A fitted model's guesses for real and hypothetical materials.

We ran ML-r²SCAN+rVV10 on an In(101) coating on Pd₂Si(0001) (remark: this method failed a lab check) and found that its interface separation energy is 2.07 J m⁻². We ran ML-r²SCAN+rVV10 on a Sn(100) coating on MgWO₄(1̄11) (remark: this method failed a lab check) and found that its interface separation energy is 0.37 J m⁻². We ran ML-r²SCAN+rVV10 on a Re(0001) coating on CoSi₂(111) (remark: this method failed a lab check) and found that its interface separation energy is 4.30 J m⁻². We ran ML-r²SCAN+rVV10 on Ir(001) on ScPO4(100) (zircon structure) (remark: this method failed a lab check) and found that its interface separation energy is 0.96 J m⁻². When a Sb(0001) coating on KBr(001) is calculated with ML-r²SCAN+rVV10 (remark: this method failed a lab check), the interface separation energy is 0.20 J m⁻². When a Cu₃Au(111) coating on Si-terminated Ti₃SiC₂(0001) is calculated with ML-r²SCAN+rVV10 (remark: this method failed a lab check), the interface separation energy is 3.04 J m⁻². When a CuZn(110) coating on SrO(001) is calculated with ML-r²SCAN+rVV10 (remark: this method failed a lab check), the interface separation energy is 0.82 J m⁻². When an AgMg(110) coating on W-terminated W₂B(001) is calculated with ML-r²SCAN+rVV10 (remark: this method failed a lab check), the interface separation energy is 3.08 J m⁻². We ran ML-r²SCAN+rVV10 on a Ca(111) coating on NaCl(110) (remark: this method failed a lab check) and found that its interface separation energy is 0.47 J m⁻². We ran ML-r²SCAN+rVV10 on a Rh(111) coating on B₂O₃(011̄1) (remark: this method failed a lab check) and found that its interface separation energy is 0.53 J m⁻². When a W(110) coating on Li₂CO₃(001) is calculated with ML-r²SCAN+rVV10 (remark: this method failed a lab check), the interface separation energy is 0.48 J m⁻². When a CuAu(101) coating on diamond-type C(110) is calculated with ML-r²SCAN+rVV10 (remark: this method failed a lab check), the interface separation energy is 2.62 J m⁻².